Surrogate-model predictions

cubic Rb2O(111)/cubic BaZrO3(110) interface / ML-estimated r²SCAN+rVV10 / W_sep: 0.34 J/m2
orthorhombic IrSi(011)/cubic K3OI(100) interface / ML-estimated r²SCAN+rVV10 (remark: this method failed a lab check: work of separation) / W_sep: 2.21 J/m2